A fitted model's guesses for real and hypothetical materials (not simulated directly):

Calculations on Ti4Mn2Ni6Rh5Au3 [P4/mmm] with ML-r²SCAN yield a plasma frequency of 2.93 eV.